Estimates for ideal, clean interfaces

surrogate r2SCAN+rVV10 gives V(111) on top of FePt(100) a W_sep of 6.11 J/m^2.
surrogate r2SCAN+rVV10 gives Pbcn Mo2C(010) on R-3 Ba2BiSbO6(10-14) (remark: this method failed a lab check: work of separation) a W_sep of 2.54 J/m^2.
surrogate r2SCAN+rVV10 predicts that P63/mmc MoS2(0001) on P-3m1 MgI2(0001) has a W_sep of 0.25 J/m^2.
surrogate r2SCAN+rVV10 gives Pm-3n Nb3Te(111) on R-3m YOF(0001) (remark: this method failed a lab check: work of separation) a W_sep of 0.99 J/m^2.